Machine-learning estimates, not calculations

β-gallium oxide, Ag_{Ga}–Va_{Ga} center; estimated HSE; binding energy of the complex ((Ag_{Ga}–Va_{Ga})^{-} from Ag_{Ga}^{0} + Va_{Ga}^{-}, isolated defects minus complex): 1.26 eV
rhombohedral LaAlO3 (R-3c), Lu on La's site next to a vacancy of La; estimated HSE; binding energy of the complex ((Lu_{La}–Va_{La})^{-} from Lu_{La}^{0} + Va_{La}^{-}, isolated defects minus complex): 0.25 eV
cubic zinc telluride (F-43m, cubic), C_{i}–Fe_{i} center; ML-HSE (remark: shallow levels aren't counted); trap depth Ec − Et (+/2+): 2.01 eV
wurtzite aluminum nitride, B_{Al}–Se_{N} center; ML-predicted HSE; binding energy of the complex (Fermi level at the conduction band minimum, isolated defects minus complex): 1.75 eV
zinc blende ZnSe (F-43m, cubic), Mg_{Zn}–Ta_{Zn} center; ML-predicted HSE; binding energy of the complex (neutral pair from neutral constituents, isolated defects minus complex): 0.09 eV
monoclinic zirconia, La_{Zr}–O_{i} center; estimated HSE; binding energy of the complex ((La_{Zr}–O_{i})^{3-} from La_{Zr}^{-} + O_{i}^{2-}, isolated defects minus complex): 0.16 eV
ZB gallium arsenide, Mn_{i}–N_{i} center; ML-estimated HSE (remark: shallow levels aren't counted); trap level Et − Ev (+/2+): 0.02 eV
theta-alumina, Ta_{Al}–Ta_{Al} center; ML-predicted HSE; binding energy of the complex ((Ta_{Al}–Ta_{Al})^{2-} from Ta_{Al}^{-} + Ta_{Al}^{-}, isolated defects minus complex): 1.55 eV
monoclinic hafnium oxide (P21/c, monoclinic), As_{O}–Ca_{Hf} center; ML-estimated HSE; binding energy of the complex (neutral pair from neutral constituents, isolated defects minus complex): 3.78 eV
rutile tin dioxide (P42/mnm, tetragonal), vacancy-mediated cadmium diffusion on the tin sublattice, -6 charge state; ML-estimated r²SCAN; migration barrier: 2.19 eV
rutile (titanium dioxide), Li_{Ti}–Zr_{Ti} center; ML-HSE (remark: shallow levels aren't counted); acceptor ionization energy (-/0): 0.34 eV
2H-molybdenum disulfide, Br_{S}–Mg_{Mo} center; estimated HSE (remark: shallow levels aren't counted); trap level Et − Ev (2-/-): 0.67 eV
wurtzite gallium nitride, Ta_{Ga}–Zr_{Ga} center; ML-estimated HSE; binding energy of the complex (Fermi level at the valence band maximum, isolated defects minus complex): -0.78 eV
cubic carbon (Fd-3m, cubic), Cl_{C}–In_{C} center; ML-HSE; binding energy of the complex ((Cl_{C}–In_{C})^{2+} from Cl_{C}^{2+} + In_{C}^{0}, isolated defects minus complex): 4.24 eV
h-BN (P63/mmc), Y on B's site next to a vacancy of B; ML-estimated HSE; binding energy of the complex (Fermi level at the valence band maximum, isolated defects minus complex): 4.41 eV
diamond-cubic germanium (Fd-3m, cubic), Al_{Ge}–Zn_{Ge} center; surrogate HSE; binding energy of the complex (Fermi level in the middle of the gap, isolated defects minus complex): -0.78 eV
zinc blende indium phosphide, F_{P}–Sn_{In} center; ML-HSE; binding energy of the complex ((F_{P}–Sn_{In})^{3+} from F_{P}^{2+} + Sn_{In}^{+}, isolated defects minus complex): -0.7 eV
4H-silicon carbide (P63mc, hexagonal), Cl_{Si}–Y_{Si} center; surrogate HSE; binding energy of the complex (Fermi level at the valence band maximum, isolated defects minus complex): 0.83 eV
periclase (magnesium oxide), B_{Mg}–Cl_{O} center; ML-HSE (remark: shallow levels aren't counted); trap level Et − Ev (+/2+): 5.09 eV
bixbyite yttrium oxide (Ia-3, cubic), migration of the iodine interstitial, +1 charge state; ML-estimated HSE; migration barrier: 1.52 eV
silicon-I, Te_{Si}–Cu_{i} center; ML-estimated HSE; binding energy of the complex ((Te_{Si}–Cu_{i})^{0} from Te_{Si}^{0} + Cu_{i}^{0}, isolated defects minus complex): 0.61 eV
2H-tungsten diselenide, Mo_{W}–Si_{W} center; ML-HSE; binding energy of the complex (neutral pair from neutral constituents, isolated defects minus complex): -0.15 eV
quartz (silica) (P3221, trigonal), Ba_{Si}–Sn_{Si} center; ML-estimated HSE; binding energy of the complex ((Ba_{Si}–Sn_{Si})^{+} from Ba_{Si}^{+} + Sn_{Si}^{0}, isolated defects minus complex): 0.69 eV
fluorite-type calcium fluoride (Fm-3m, cubic), migration of the vanadium interstitial, +2 charge state; ML-predicted HSE; migration barrier: 2.03 eV
zincite (zinc oxide), In_{Zn}–Zn_{i} center; surrogate HSE; binding energy of the complex (neutral pair from neutral constituents, isolated defects minus complex): -0.5 eV
bixbyite scandium oxide (Ia-3, cubic), migration of the niobium interstitial, +2 charge state; ML-estimated r²SCAN; migration barrier: 2.31 eV
zinc blende gallium antimonide (F-43m, cubic), migration of the vanadium interstitial, +1 charge state; ML-estimated HSE; migration barrier: 0.93 eV